# Values estimated by a neural network for materials that may not exist (not simulated directly)

Compound  Functional  Remark  Formation energy [eV/atom]
amorphous Al35Si35Ti21Y9 oxide  ML-r2SCAN  a learned potential made the glass  -3.1
amorphous 42.4MgO-36.4SiO2-11.5Ta2O5-9.7Sc2O3 (mol%)  ML-r2SCAN  a learned potential made the glass  -3.1
amorphous Si84Sc16 oxynitride with 17% N  ML-r2SCAN  a learned potential made the glass  -2.6
amorphous Si58Al42 oxide  ML-r2SCAN  a learned potential made the glass  -3.0